Output of a DFT surrogate for real and hypothetical materials (not simulated directly)

[ML-r2SCAN with hybrid band edges] amorphous B2Ca2O5 on InGaAs2 (remark: a learned potential made the glass; this method failed a lab check): conduction band discontinuity (barrier for electrons) = 3.54 eV